Properties predicted by machine learning for possibly hypothetical materials:

crystal	symmetry	system	functional	remark	result
PtMo2Mg3Sc2La	Amm2, orthorhombic	-	ML-r2SCAN meta-GGA	-	reflectance (550 nm) 58.3 %
MoC2S4	R-3m	-	ML-r²SCAN+rVV10	-	Young's modulus 68 GPa
CdRb2P2O7	C2/c, monoclinic	at 300 K	ML-r2SCAN meta-GGA	-	lattice thermal conductivity (c) 1.14 W/(m K)
La3Ag4Zn4	Pnma	-	ML-r2SCAN meta-GGA	-	interband ε2 (5 eV) 6.31
Ho2Al3Ir20C20	P1	-	ML-r2SCAN meta-GGA	-	elastic constant (C12) 176 GPa
La2CoCuAg intermetallic	P2_1/m, monoclinic	-	ML-r2SCAN meta-GGA	-	spin polarisation of current 19 %
Hf5Ni10Pd3Rh2 intermetallic	P4/mmm, tetragonal	-	ML-r2SCAN meta-GGA	-	interband ε2 (0.75 eV) 19.2
CaPt4Si3 (calcium platinum silicide)	P4/mmm, tetragonal	-	ML-r2SCAN meta-GGA	-	permittivity at 633 nm (ε2) 16.9
Ga2Zn3SrAg2S8	P1, triclinic	-	ML-r2SCAN meta-GGA	-	reflectance below the gap 0.165
NbPd2Pt2 intermetallic	C2/m, monoclinic	-	ML-r2SCAN meta-GGA	-	interband ε2 (1 eV) 43.3
La4Rh12Si3As	I4/m	-	ML-r2SCAN meta-GGA	-	colour CIELAB (L*) 79.0
ScCrF6 (scandium chromium fluoride)	R-3, rhombohedral	-	ML-r²SCAN+U	-	zero point energy 57.7 meV/atom
La2TiFe3Ge4 (lanthanum titanium iron germanide)	P-4m2, tetragonal	-	ML-r2SCAN meta-GGA	-	mean field temperature 802 K
SrFeInO4 (strontium iron indium oxide)	P2/m, monoclinic	-	ML-r²SCAN+U+rVV10	-	largest atomic moment 3.87 μB
Ra7Mn4O15	P21/c	-	ML-r²SCAN+U	-	Debye temperature 294 K
Ga2AlZr6SrN11	Pnnm, orthorhombic	-	ML-r²SCAN+rVV10	-	net moment 0.000 μB per atom
TiPdFe intermetallic	P6_3/mmc, hexagonal	-	ML-r2SCAN meta-GGA	-	elastic constant (C12) 141 GPa
Fe3Zr2 intermetallic	R-3m, rhombohedral	-	ML-r2SCAN meta-GGA	-	magnetisation 0.722 T
NaSe (sodium selenide)	P2_1/c, monoclinic	at 300 K	ML-r2SCAN meta-GGA	-	heat capacity weighted anharmonic linewidth percent of frequency 5.79
HSn5	P-3m1, trigonal	-	ML-r2SCAN meta-GGA	-	hydrostatic bulk modulus 39 GPa
Na2Zn3Ga intermetallic	R-3m, rhombohedral	-	ML-r2SCAN meta-GGA	-	states at Fermi level 0.294 per eV per atom
Co2Ni2Ir intermetallic	C2/m, monoclinic	-	ML-r2SCAN meta-GGA	-	least unscreened plasma energy over polarisations 4.67 eV
SrMg4Sn3	P4/mmm	-	ML-r2SCAN meta-GGA	-	reflectance (650 nm) 50.2 %
Sr9ZrFe4Ru2O19	P-3m1	-	ML-r²SCAN+U	-	elastic constant (C12) 84 GPa
RbSb2 (rubidium antimonide)	C2/m, monoclinic	-	ML-r²SCAN+rVV10 shifted to the HSE06 gap	-	onset of direct absorption at 1 per μm 1.20 eV
AuUAt2	R3m, rhombohedral	-	ML-r²SCAN+rVV10	-	electron mass (in the ab plane) 0.53 m_e
Co3Sb (cobalt antimonide)	I4/mmm, tetragonal	-	ML-r2SCAN meta-GGA	-	volume 13.4 Å³ per atom
Ti3CoNi2	P4/mmm	-	ML-r2SCAN meta-GGA	probably metallic, and in good metals electrons carry most of the heat	minimum lattice thermal conductivity 1.18 W/(m K)
GaSiNiRh4Au	Pmm2, orthorhombic	-	ML-r2SCAN meta-GGA	-	spin polarisation of current 41 %
Re2C3Pt4	Fmmm, orthorhombic	-	ML-r2SCAN meta-GGA	-	states at Fermi level 0.426 per eV per atom
ordered Cs0.875Rb0.125Cl3	I222, orthorhombic	-	ML-r²SCAN shifted to the HSE06 gap	-	Abbe number 15.6
SrAu2Ge (strontium gold germanide)	P6_3/mmc, hexagonal	-	ML-r2SCAN meta-GGA	-	colour CIELAB (L*) 78.0